Estimated by a model fitted to DFT

[ML-estimated HSE06 hybrid DFT] alpha-GaN, Si at the N position next to the N vacancy (remark: shallow levels aren't counted): E(1+/2+) - E_VBM = 0.92 eV
[ML-r2SCAN meta-GGA] BAs in F-43m, Pd_i diffusion, zinc-blende, +1 charge state: migration barrier = 1.02 eV